# Neural-network predictions for materials that may not exist (not simulated directly)

ML-DFT (r2SCAN) predicts that tetragonal Sn2Cu6Sr (P4/mmm) has a reflectance at a wavelength of 650 nm of 63 %.
ML-DFT (r2SCAN) gives rhombohedral Ti12Si2GeBi3N6 (R-3m) a reflectance at a wavelength of 650 nm of 58 %.